# A fitted model's guesses for materials that may not exist

Crystal, Method, Remark, Result
β-Al0.5In0.25Ga1.25O3/β-Al0.75In0.25GaO3 on β-Al0.25Ga1.75O3(001), an ML model of a dielectric-dependent hybrid + SOC, this method failed a lab check, VBO (β-Al0.5In0.25Ga1.25O3 relative to β-Al0.75In0.25GaO3) 0.10 eV
"BaHfxGe1−xO3 (x = 0.75)/SrZrxHf1−xO3 (x = 0.5) interface, strained to KTa0.25Nb0.75O3 (001)", an ML model of a dielectric-dependent hybrid + SOC, this method failed a lab check, VBO (BaHf0.75Ge0.25O3 relative to SrZr0.5Hf0.5O3) 0.16 eV
"SrZrO3/NaSbO3 interface, strained to PrScO3 (001)", an ML model of a dielectric-dependent hybrid + SOC, this method failed a lab check, VBO (SrZrO3 relative to NaSbO3) 0.03 eV
"PbTiO3/KTaxNb1−xO3 (x = 0.75) interface, strained to BaZr0.75Ti0.25O3 (001)", an ML model of a dielectric-dependent hybrid + SOC, this method failed a lab check, VBO (PbTiO3 relative to KTa0.75Nb0.25O3) 0.83 eV